Predictions of a model fitted to DFT (not simulated directly).

formula, symmetry, system, functional, result
cubic aluminium phosphide, F-43m, Ni-for-Al substitution, "ML-r2SCAN, against HSE06's band edges", "defect's deepest level, from the nearer band edge 0.98 eV"
monoclinic CsRbKH3, P2_1/m, -, ML-r²SCAN, hole polaron mass 4.2 m_e
Zn0.125Cd0.4375Mg0.4375S/AlGaAs (62.5% Al) heterostructure grown on GaAs(001), -, -, ML-HSE06 + spin-orbit coupling, estimated first layer's gap 3.06 eV
rhombohedral Ca2HfNiSnHg, R-3, -, ML-r²SCAN, lead of parallel spins over the best other order -1 meV per magnetic atom
orthorhombic BaAsTe, Pnma, -, ML-r2SCAN+rVV10, density 5.42 g/cm³
Y2CoRh3P4, P-4m2, -, ML-r²SCAN, elastic constant (C33) 257 GPa
monoclinic KSb3O8, P2_1/m, -, ML-r²SCAN, hole Frohlich coupling 9.6
orthorhombic CuNi2O3, Ama2, -, ML-r2SCAN+U and HSE06, highest polar longitudinal frequency 614 cm-1
orthorhombic Ca2HfS4, Pbam, -, ML-r²SCAN, magnetic moment 0.000 μB/atom
Rb2ScGdS4, P1, -, ML-r2SCAN + spin-orbit coupling, conduction spin splitting 0.0 meV
trigonal Mg2Al2Te5, P-3m1, -, ML-r2SCAN+rVV10, vibrational free energy (50 K) 27.9 meV/atom
tetragonal Ba2Rh3PtY4, P-4m2, -, ML-r²SCAN, least unscreened plasma energy over polarisations 2.64 eV
hexagonal La4Sc8ZnAu2, P6/mmm, -, ML-r²SCAN, formation energy with spin-orbit coupling -0.27 eV/atom
monoclinic Sr4ScSe5, P2_1/m, -, ML-r2SCAN+rVV10, transverse sound speed 2.63 km/s
tetragonal Sc6CrIr3Rh9Au12, P4/nmm, -, ML-r²SCAN, interband ε2 (1 eV) 43.8
Sr2CO(PO4)2, P21/c, -, ML-HSE, magnetic moment 0.000 μB/atom
tetragonal Ti5TcO12, P-42_1m, -, ML-r²SCAN, vibrational free energy (1000 K) -183 meV/atom
tetragonal Mg3Ta2Ti4Al24, P-42m, -, ML-r²SCAN, wavelength (dip in reflectance) 495 nm
monoclinic LiYTe2, P2_1/c, at 300 K, ML-r²SCAN, lattice thermal diffusivity 1.49 mm²/s
monoclinic MnFe2O5, Cc, -, ML-r2SCAN+U, log moment slope with log volume 0.19
monoclinic K4In2O5, P2_1/c, at 300 K, ML-r2SCAN+U, median lifetime (heat carriers) 5.4 ps
tetragonal CaZnSbF, P4/nmm, -, ML-r²SCAN, Debye temperature of the mean phonon frequency 303 K
monoclinic CsIn(HPO4)2, P2_1/c, -, ML-r2SCAN shifted to the HSE06 gap, Abbe number 73
monoclinic NaVWO6, Cm, Zr-for-Na substitution, "ML-r2SCAN, against HSE06's band edges", "defect's deepest level, from the nearer band edge 1.12 eV"
monoclinic CsCrUO6, P2_1/c, -, ML-r2SCAN+U shifted to the HSE06 gap, efficiency of an ideal solar cell 0.5 μm thick by direct absorption 0.9 %
hexagonal Hf3Zr3Al2N7, P6_3/mmc, -, ML-r²SCAN, states at the Fermi level 0.236 per eV per atom
MgZr2Ag2, P4/ncc, -, ML-r²SCAN, interband ε2 (2 eV) 22.6
Ba2CaSbN, C2, (102) surface, ML-r2SCAN+rVV10, estimated gap at face 0.56 eV
tetragonal Zr2Ru5AuB2, P4/mbm, -, ML-r²SCAN, resistivity times mean free path along worst axis 25.8 ×10⁻¹⁶ Ω m²
monoclinic BaPt2PdGa4, C2/m, -, ML-r²SCAN, interband ε2 (5 eV) 6.28
hexagonal Pr2Zn6Si3, P-62m, -, ML-r²SCAN, states at the Fermi level 0.116 per eV per atom
cubic Sc5AgSn6Pd11, Im-3m, -, ML-r²SCAN, permittivity at 633 nm (ε2) 13.7